# Surrogate-model predictions for real and hypothetical materials (not calculations)

[ML-DFT-r2SCAN] Er2ZrO5 (space group Ima2): average linear thermal expansivity at T = 300 K = 6 10⁻⁶/K
[ML-r2SCAN, quasi-harmonic to first order] orthorhombic CuLa₂Te (space group Pnna, No. 52): average linear CTE at 300 K (r2SCAN) = 13 10⁻⁶/K
[ML-DFT-r2SCAN] monoclinic Zr₂O₆C (space group C2/m, No. 12): average linear thermal expansivity at T = 300 K = 6 10⁻⁶/K
[ML-r2SCAN, quasi-harmonic to first order] HfScAl2IrPt (space group R3m): average linear CTE at 300 K (r2SCAN) = 8 10⁻⁶/K